Estimates for ideal, clean interfaces

With ML-r2SCAN+rVV10, we obtain for a face-centered cubic Al(111)/tetragonal AlInAs2(001) [zincblende (100)] stack (remark: this method failed a lab check: work of separation) a work of separation of 0.94 J/m².
Calculations on Fm-3m Ag(110) on Pbcm PbO(100) with ML-r2SCAN+rVV10 (remark: this method failed a lab check: work of separation) yield a work of separation of 0.7 J/m².
Calculations on a face-centered cubic Pd(100)/tetragonal Mo2N(001) stack with ML-r2SCAN+rVV10 yield a work of separation of 3.79 J/m².
With ML-r2SCAN+rVV10, we obtain for a hexagonal Ti2GaC(0001)/orthorhombic Ru5Si3(010) stack a work of separation of 5.2 J/m².
With ML-r2SCAN+rVV10, we obtain for an orthorhombic perovskite NdRhO3(100)/monoclinic LaTaO4(100) stack a work of separation of 1.62 J/m².
With ML-r2SCAN+rVV10, we obtain for a cubic RuAl(111)/face-centered cubic Pt(111) stack a work of separation of 4.72 J/m².
Calculations on a hexagonal LiPd(10-10)/SiO2(100) [P4_12_12] stack with ML-r2SCAN+rVV10 (remark: this method failed a lab check: work of separation) yield a work of separation of 2.81 J/m².
With ML-r2SCAN+rVV10, we obtain for Pm-3m Cu3Au(110) on R3m NiS(11-20) a work of separation of 1.86 J/m².
With ML-r2SCAN+rVV10, we obtain for a face-centered cubic Al(100)/Cu3Au-type NbIr3(100) stack a work of separation of 6.41 J/m².
With ML-r2SCAN+rVV10, we obtain for a hexagonal ZrB2(10-11)/monoclinic NbAs2(10-1) stack a work of separation of 1.88 J/m².
Calculations on an orthorhombic Ti3B4(001)/tetragonal BaTiO3(110) stack with ML-r2SCAN+rVV10 (remark: this method failed a lab check: work of separation) yield a work of separation of 2.06 J/m².
Calculations on the interface between Li(110) and Sr-ended SrSnO3(010) with ML-r2SCAN+rVV10 (remark: this method failed a lab check: a work of adhesion's change between two substrates) yield a work of separation of 1.09 J/m².
With ML-r2SCAN+rVV10, we obtain for a B1 TbTe(100)/hexagonal SrAs(10-10) stack (remark: this method failed a lab check: work of separation) a work of separation of 0.9 J/m².
Calculations on a MAX-phase Zr2InN(0001)/hexagonal Re(10-11) stack with ML-r2SCAN+rVV10 yield a work of separation of 5.19 J/m².
Calculations on Fm-3m YH2(110) on Pm-3m SrTl(111) with ML-r2SCAN+rVV10 yield a work of separation of 1.5 J/m².
With ML-r2SCAN+rVV10, we obtain for a tetragonal CuAlS2(101)/tetragonal Pb2ZrTiO6(100) [perovskite (110)] stack a work of separation of 1.12 J/m².
With ML-r2SCAN+rVV10, we obtain for a tetragonal ZrAl3(001)/orthorhombic FeB(210) stack a work of separation of 3.42 J/m².
With ML-r2SCAN+rVV10, we obtain for a CsCl-type TbMg(100)/NaCl-type TmN(100) stack (remark: this method failed a lab check: work of separation) a work of separation of 2.09 J/m².
With ML-r2SCAN+rVV10, we obtain for P63/mmc PtSb(10-10) on Pm-3m NbRh3(100) a work of separation of 2.84 J/m².
With ML-r2SCAN+rVV10, we obtain for the interface between K(110) and baddeleyite-type ZrO2(111) (remark: this method failed a lab check: a work of adhesion's change between two substrates) a work of separation of 0.56 J/m².
With ML-r2SCAN+rVV10, we obtain for a hexagonal WC(11-20)/trigonal SrGeTeO6(0001) stack (remark: this method failed a lab check: work of separation) a work of separation of 0.97 J/m².
Calculations on the interface between Zr(0001) and OsB2(110) with ML-r2SCAN+rVV10 (remark: this method has passed no lab check, and failed one on pairs that react) yield a work of separation of 5.07 J/m².
Calculations on a monoclinic MoO2(010)/cubic YB6(111) stack with ML-r2SCAN+rVV10 yield a work of separation of 2.17 J/m².
With ML-r2SCAN+rVV10, we obtain for Pm-3m ScPt(111) on Fd-3m PrMg2(111) a work of separation of 2.62 J/m².